amorphous Y62Si32Ta6 oxide was studied in ML-r2SCAN meta-GGA (remark: a learned potential made the glass), where its form. energy equals -3.5 eV atom⁻¹.
LaAlSi2 (lanthanum aluminum silicide) (space group P-3m1) was studied in ML-r2SCAN meta-GGA, where its room-temperature resistivity equals 28 μΩ·cm.
Within an ML model of a dielectric-dependent hybrid with spin–orbit coupling, the PbSnO3/NaTa0.5Sb0.5O3 interface (substrate: SrHfO3(001)) (remark: this method failed a lab check) is found to have a CBM of NaTa0.5Sb0.5O3 relative to PbSnO3 of 0.5 eV.
Within ML-r2SCAN+U+rVV10, CoGa2O4 (space group Imma) is found to have a compression modulus of 212 GPa.
A Si vacancy in wurtz-stannite Cu2MgSiS4 (under the most favorable growth conditions for the defect) was studied in ML-r2SCAN with HSE06 band edges (remark: further charges may be stable), where its energy of defect formation with the Fermi level at the gap centre equals 3.3 eV.
The (0001) surface of La-Y-Zn-Ni compound La2YZn4Ni2 (space group P63/mmc) was studied in ML-r2SCAN meta-GGA, where its work function φ equals 2.6 eV.
Within ML-r2SCAN+rVV10, SbAuSc2O6 (space group C2/m) is found to have an estimated band gap of 1.9 eV.
Br solute in Ni at 800 K was studied in ML-r2SCAN meta-GGA, where its free energy of solute segregation to grain boundaries equals -1.2 eV.
the Zr-Al-In-Pd compound ZrAl6In5Pd12 (space group Pn-3m) was studied in ML-r2SCAN+rVV10, where its formation energy equals -0.7 eV atom⁻¹.
TlGaBr4 (thallium gallium bromide) (space group P21/c) was studied in ML-r2SCAN meta-GGA, where its formation energy equals -1.0 eV atom⁻¹.
Within ML-r2SCAN+rVV10 with HSE06 band edges, a film of Fm-3m PbF2 (110) on F-43m GaSb (100) is found to have a VBM of PbF2 relative to GaSb of -3.9 eV.
Within ML-r2SCAN meta-GGA, the (211) surface of SrZrO3 (space group Pm-3m) is found to have a surface energy of 1.3 J m-2.
Zn5Mn3O8 (zinc manganese oxide) (space group Pm) was studied in ML-r2SCAN+U, where its formation energy equals -1.8 eV atom⁻¹.
Within ML-r2SCAN meta-GGA, a Zn3Hf electrode on a-ZrO2 (remark: a learned potential made the glass) is found to have a W_sep (unrelaxed) of 1.8 J m-2.
Within ML-HSE06 hybrid DFT, the (100) surface of AcBS3 (space group Pna21) (from the bulk band edges) is found to have an ionisation energy of 6.4 eV.
the Lu-Zn-Au compound LuZn6Au2 (space group P-1) was studied in ML-r2SCAN meta-GGA, where its estimated band gap equals 0.0 eV.
the In0.1875Ga0.8125N/In0.1875Al0.8125N interface (substrate: Al0.1875Ga0.8125N(0001)) was studied in ML-HSE06 with spin–orbit coupling (remark: this method failed a lab check), where its CBM of In0.1875Al0.8125N relative to In0.1875Ga0.8125N equals 0.9 eV.
Within ML-r2SCAN+rVV10 with HSE06 band edges, the Pb (001)/Y2SiO5 (−111) interface is found to have a φ_Bn of 3.0 eV.
I4/mmm In (101)/R-3m CsICl2 (11-20) was studied in ML-r2SCAN+rVV10 with HSE06 band edges (remark: this method failed a lab check), where its φ_Bn equals 1.1 eV.
Within ML-r2SCAN meta-GGA, Mg4Zn2CoCu2Rh (space group P3m1) is found to have an estimated band gap of 0.0 eV.
A neutral O vacancy in Na2CdSiO4 (space group Pnma) (O-rich) was studied in ML-r2SCAN meta-GGA, where its energy of formation equals 4.9 eV.
Cs2K4Ag3BP4 (space group P-1) was studied in ML-r2SCAN+rVV10, where its formation energy equals -0.4 eV atom⁻¹.
Within ML-r2SCAN meta-GGA, the dilute limit of Ge doping in Sn (space group Fd-3m) is found to have a solution energy relative to the elemental solute of 0.3 eV.
Within ML-r2SCAN+rVV10, Fm-3m MgSe (100) on top of P21/c TaON (100) (remark: this method failed a lab check) is found to have an ideal work of separation of 1.0 J m-2.